A fitted model's guesses for known or invented materials (not first-principles results).

ML-r2SCAN run on RuCa3C4 in C2/m, #12 finished: lowest plasmon energy = 8.9 eV